Surrogate-model predictions

Compound	Functional	Remark	Work of separation [J/m²]
TaGe$_{2}$(0001) (P6$_{2}$22)/As$_{2}$Se$_{3}$(010) (P2$_{1}$/c) interface	surrogate r²SCAN+rVV10	this method failed a lab check: work of separation	0.97